Approximate values from a learned model

Crystal & Theory & Remark & Predicted Eg (Tauc) [eV] \\
\hline
non-crystalline Sr-Al-Si-O (cation ratio Sr:Al:Si = 35:33:32) & ML-r2SCAN with HSE06's shift & a learned potential made the glass; this method failed a lab check & 5.83 \\
non-crystalline Se-Sb-Ga (21 at.% Sb and 9 at.% Ga, balance Se) & ML-r2SCAN with HSE06's shift & a learned potential made the glass; this method failed a lab check & 1.25 \\
non-crystalline Al26.2Si12.3O56.6N4.9 & ML-r2SCAN with HSE06's shift & a learned potential made the glass; this method failed a lab check & 5.72 \\
amorphous Al43Si36Hf21 oxynitride with 43% N & ML-r2SCAN with HSE06's shift & a learned potential made the glass; this method failed a lab check & 4.28 \\
non-crystalline B26Si15.3O37N21.7 & ML-r2SCAN with HSE06's shift & a learned potential made the glass; this method failed a lab check & 5.18 \\
non-crystalline Mn-S-Zn (29 at.% S and 21 at.% Zn, balance Mn) & ML-r2SCAN with HSE06's shift & a learned potential made the glass; this method failed a lab check & 2.33 \\
a-Ag-Ge-Co (30 at.% Ge and 14 at.% Co, balance Ag) & ML-r2SCAN with HSE06's shift & a learned potential made the glass; this method failed a lab check & 1.63 \\
non-crystalline Si24.8Mg15.2O50.4N9.6 & ML-r2SCAN with HSE06's shift & a learned potential made the glass; this method failed a lab check & 5.60 \\
non-crystalline Sb-S-Ge (39 at.% S and 22 at.% Ge, balance Sb) & ML-r2SCAN with HSE06's shift & a learned potential made the glass; this method failed a lab check & 0.58 \\
non-crystalline Te-Ge-Se (24 at.% Ge and 3 at.% Se, balance Te) & ML-r2SCAN with HSE06's shift & a learned potential made the glass; this method failed a lab check & 0.61 \\
glassy TiHfZrOx (Ti:Hf:Zr = 83:13:4) & ML-r2SCAN with HSE06's shift & a learned potential made the glass; this method failed a lab check & 4.05 \\
amorphous As13Se52Te35 & ML-r2SCAN with HSE06's shift & a learned potential made the glass; this method failed a lab check & 0.88 \\